Crystal & Symmetry & Case & Theory & Remark & IP [eV] \\
\hline
Hf$_{15}$Np$_2$Pb$_4$WO$_{42}$ & P2$_1$/m, monoclinic & (102)-oriented surface & ML-r²SCAN+D4 & - & 5.46 \\
K$_2$ZrO$_2$(O$_2$) & Cmcm, orthorhombic & (010)-oriented surface & ML-r2SCAN & - & 3.62 \\
LiEuPS$_4$ & I4$_1$/acd, tetragonal & (001)-oriented surface & ML-r²SCAN+rVV10 & - & 4.19 \\
AgAlSi$_2$P$_4$ & I-42m, tetragonal & (101)-oriented surface & ML-r2SCAN & - & 5.44 \\
Tl$_3$YPu$_2$Te$_6$ & C2/m, monoclinic & (001)-oriented surface & ML-r²SCAN+rVV10 & - & 4.02 \\
K$_6$MgCl$_8$ & Amm2, orthorhombic & (100)-oriented surface & ML-r²SCAN+rVV10 & - & 6.25 \\
SrCuBS$_4$ & P4$_2$/mnm, tetragonal & (100)-oriented surface & ML-r²SCAN+rVV10 & - & 5.63 \\
GdBi$_2$O$_4$F & P4/mmm, tetragonal & (001)-oriented surface & ML-r2SCAN & - & 6.05 \\
LiBi$_4$Zn$_3$Mo$_8$O$_{32}$ & P-1, triclinic & (013)-oriented surface & ML-r2SCAN & - & 5.22 \\
CsNaCa$_4$SiAs$_2$ & Pmc2$_1$, orthorhombic & (120)-oriented surface & ML-r²SCAN+rVV10 & - & 2.25 \\
RuGeO$_4$ & P2/c, monoclinic & (010)-oriented surface & ML-r2SCAN & - & 6.43 \\
LuTcO$_4$ & I-4, tetragonal & (100)-oriented surface & ML-r²SCAN+U & - & 5.56 \\
Sm3LuO6 & Ia-3 & (111) surface & ML-r2SCAN & 4f levels left out & 5.41 \\
AgAlTeS & Cc, monoclinic & (110)-oriented surface & ML-r²SCAN+rVV10 & - & 5.77 \\
GdZnSnIrSbO$_8$ & P2$_1$2$_1$2$_1$, orthorhombic & (120)-oriented surface & ML-r2SCAN & - & 4.93 \\
CuZr$_2$N$_3$ & P6$_3$/mcm, hexagonal & (11-22)-oriented surface & ML-r2SCAN & - & 4.26 \\
MgIn$_2$Te$_4$ & R-3m, rhombohedral & (0001)-oriented surface & ML-r²SCAN+rVV10 & - & 4.95 \\
BaB2S4 & R-3c & (01-12) surface & ML-r2SCAN & - & 6.15 \\
InGa$_2$PbO$_6$ & Pnnm, orthorhombic & (110)-oriented surface & ML-r2SCAN & - & 6.08 \\
Mg$_3$SeS$_2$ & P4$_2$/mnm, tetragonal & (101)-oriented surface & ML-r²SCAN+rVV10 & - & 5.93 \\
ordered Fr$_2$Hg$_{0.5}$Cd$_{0.5}$Sn & Ima2, orthorhombic & (211)-oriented surface & ML-r²SCAN+rVV10 & - & 2.15 \\
TlNbO4 & Pnna & (011) surface & ML-r²SCAN+rVV10 & - & 7.11 \\
CaSn$_2$Se$_3$ & P-3m1, trigonal & (01-11)-oriented surface & ML-r²SCAN+rVV10 & - & 4.10 \\
Ga5Al7O17 & Cm & (20-1) surface & ML-r²SCAN+rVV10 & - & 6.50 \\
DyY7O12 & C2/c & (011) surface & ML-r2SCAN & 4f levels left out & 5.69 \\
Rh$_2$GeS$_5$ & C2/c, monoclinic & (001)-oriented surface & ML-r²SCAN+rVV10 & - & 5.56 \\
Li$_{12}$Be$_2$SiMo$_2$O$_{16}$ & P-1, triclinic & (010)-oriented surface & ML-r2SCAN & - & 5.60 \\
GeO2 & P3121 & (0001) surface & ML-r2SCAN & - & 8.84 \\
Sc$_2$Bi$_4$O$_9$ & P-3c1, trigonal & (10-11)-oriented surface & ML-r2SCAN & - & 4.64 \\
Tl2Sr2USe6 & C2/m & (100) facet & ML-r²SCAN+rVV10 & - & 4.95 \\
CdHfO3 & Pnma & (120) surface & ML-r2SCAN & - & 6.29 \\
K3Sc3Al4Cd6Se16S6 & P21/c & (100) surface & ML-r2SCAN & - & 4.91 \\